A fitted model's guesses for materials that may not exist (not first-principles results):

compound  space group  case  theory  remark  result
NiAl(110) coating on zircon-type ScPO₄(100)  -  -  ML-r2SCAN+rVV10 with HSE06 band edges  -  electron barrier 1.98 eV
monolayer HfSe₂ in contact with Ga(010)  -  -  ML-r2SCAN+rVV10  -  unrelaxed work of separation 0.61 J/m²
NiCd₁₂Ca₂F₃₀  #87  -  ML-HSE  -  predicted band gap 4.73 eV
amorphous ZrO₂ with a CoSi overlayer, interfacial oxygen 4.5 nm⁻²  -  -  ML-r²SCAN  a learned potential made the glass; this method failed a lab check  effective work function 4.36 eV
HgCaO  #186  Caᵢ diffusion, path: the easiest  ML-r2SCAN on a learned potential's paths  -  migration barrier 0.69 eV
Ga₂MnSr₃RbP₅  #12  -  ML-HSEsol  without LO-TO splitting  highest zone-center phonon frequency 355 cm⁻¹
junction between MgSSe (Se fraction 0.125) and Al₀.₁₈₇₅Ga₀.₈₁₂₅As₀.₈₁₂₅P₀.₁₈₇₅, pseudomorphic on GaAs(001)  -  -  ML-HSE06 + spin-orbit coupling  this method failed a lab check  hole barrier from the first layer into the second -2.21 eV
Ru₂CdAl₃Pu₉Gd₂  #107  -  ML-r²SCAN  -  predicted band gap 0.00 eV
InCu2Ni7Pd6  P4332  -  ML-r²SCAN  -  formation energy -0.03 eV per atom
hexagonal Pm(0001) on top of tetragonal InGaP₂(100) [zincblende (110)]  -  -  ML-r2SCAN+rVV10 with HSE06 band edges  this method failed a lab check; 4f levels left out  electron barrier 0.80 eV
BaGa2SiS6  P1  (10-1) surface  ML-r2SCAN+rVV10  -  ionization potential 5.86 eV
junction between PbHfO₃ and Ba₀.₅Ca₀.₅HfO₃, pseudomorphic on PbTi₀.₅Ge₀.₅O₃(001)  -  -  an ML model of a dielectric-dependent hybrid + spin-orbit coupling  this method failed a lab check  electron barrier from the first layer into the second 1.53 eV
TiSiBi₆Au₅ (101) surface  #16  -  ML-r2SCAN+rVV10  -  work function 4.34 eV
TiHf₁₁N₁₆  #81  neutral missing Hf atom (VHf), Hf-rich  ML-r²SCAN  -  formation energy 8.86 eV
ZrGe₂ deposited on ZnO(0001̄)  -  -  ML-r2SCAN with HSE06 band edges  this method failed a lab check  electron barrier 0.38 eV
AlCsSe₂  #194  -  ML-r²SCAN  -  electronic permittivity 4.34
film of monoclinic ScAl₃N₄(010) [wurtzite (11-20)] on tetragonal Zr₃GeO₈(001)  -  -  ML-r2SCAN+rVV10 with HSE06 band edges  -  valence offset (film less substrate) 1.34 eV
BaLiB₃S₆  #2  B self-interstitial (Bᵢ)  ML-r2SCAN+rVV10 with HSE06 band edges  further charges may be stable  transition level above valence band (+1/0) 2.01 eV
Th2IrAgZn  P21/m  -  ML-r²SCAN  -  formation energy -0.52 eV per atom
PdTa (011) surface  #51  -  ML-r²SCAN  -  surface energy 2.27 J/m²
BrF₅  #36  O on the F site (OF), at the allowed chemical potentials that minimize its formation energy  ML-r2SCAN with HSE06 band edges  further charges may be stable  formation energy with Fermi level in mid gap 1.64 eV
amorphous Sc₀.₆Ga₀.₄O₁.₅/monolayer MoS₂ interface  -  -  ML-r2SCAN with hybrid band edges  a learned potential made the glass; this method failed a lab check  electron barrier 2.00 eV
BaCa2P2  P-3m1  interstitial Ba  ML-HSE  further charges may be stable  transition level above valence band (+1/0) 2.17 eV
Sr2AlCuBe2Mo2O12  P21  (100) surface  an ML model of the study of adsorption in HSE06 (starting from r2SCAN+rVV10's structures)  -  adsorption energy of O by HSE06 2.00 eV